# Properties predicted by machine learning for real and hypothetical materials

amorphous S74Mg26 oxynitride with 18% N was studied in ML-r2SCAN+rVV10 (remark: a learned potential made the glass), where its ΔE_form equals -1.84 eV atom⁻¹.
Within an ML model of a dielectric-dependent hybrid + spin-orbit coupling, β-AlGaO3/β-In0.25Ga1.75O3 on β-AlGaO3(−201) (remark: this method failed a lab check) is found to have a VBM of the first layer relative to the second layer of -0.41 eV.
Within ML-r2SCAN+rVV10 with HSE06 band edges, a hexagonal NbB2(0001)/rhombohedral In6WO12(0001) stack (remark: this method failed a lab check) is found to have a Schottky barrier Φn of 0.02 eV.
tetragonal Ca3Ge2O7 (space group I4/mmm) (temperature: 300) was studied in ML-r2SCAN, where its Tr(κL)/3 of the isotopically pure material at 300 K (BTE, r2SCAN functional) equals 7.3 W/mK.